A fitted model's guesses for real and hypothetical materials

ML-r2SCAN+rVV10 predicts that hexagonal SSb (P-6, No. 174) has a hole mass of 0.69 m_0.
ML-r²SCAN gives trigonal V<sub>2</sub>DyK<sub>3</sub>O<sub>8</sub> (P-3m1, No. 164) a hole mass of 4.2 m_0.
ML-r²SCAN gives BeSn(AsO4)2 (C2) a hole mass of 3.8 m_0.
ML-r2SCAN+rVV10 gives monoclinic Al<sub>2</sub>Cs<sub>3</sub>Sb<sub>3</sub> (P2<sub>1</sub>/m, No. 11) a hole mass of 1.03 m_0.
ML-r²SCAN gives CuSO4 (C2/c) a hole mass of 5.9 m_0.
ML-r2SCAN+rVV10 predicts that tetragonal CuLiNaKBr<sub>4</sub> (I4/mmm, No. 139) has a hole mass of 2.47 m_0.
ML-r2SCAN+rVV10 predicts that rhombohedral Ca<sub>8</sub>AsN<sub>3</sub>Br<sub>4</sub> (R-3m, No. 166) has a hole mass of 6.0 m_0.
ML-r²SCAN gives orthorhombic WZrHgO<sub>6</sub> (Imma, No. 74) a hole mass of 1.96 m_0.
ML-r2SCAN+rVV10 predicts that MgP8Te (P21/m) has a hole mass of 0.69 m_0.
ML-r²SCAN predicts that monoclinic SbNpO<sub>5</sub> (P2<sub>1</sub>/c, No. 14) has a hole mass of 8.8 m_0.
ML-r²SCAN predicts that orthorhombic Sn<sub>4</sub>Zn<sub>2</sub>Al<sub>6</sub>As<sub>8</sub>O<sub>35</sub> (Fdd2, No. 43) has a hole mass of 10.2 m_0.
ML-r2SCAN+rVV10 gives Rb4Mg3Cl10 (I4/mmm) a hole mass of 4.0 m_0.
ML-r²SCAN predicts that monoclinic CaK<sub>2</sub>Si<sub>2</sub>O<sub>6</sub> (C2/m, No. 12) has a hole mass of 3.3 m_0.
ML-r²SCAN gives triclinic Sr<sub>5</sub>Si<sub>2</sub>N<sub>6</sub> (P-1, No. 2) a hole mass of 2.37 m_0.
ML-r2SCAN+rVV10 predicts that tetragonal Bi<sub>2</sub>BaSrRb<sub>2</sub> (P-4m2, No. 115) has a hole mass of 2.75 m_0.
ML-r2SCAN+rVV10 predicts that tetragonal ThCs<sub>2</sub>I<sub>2</sub>At<sub>4</sub> (I4/mmm, No. 139) has a hole mass of 1.11 m_0.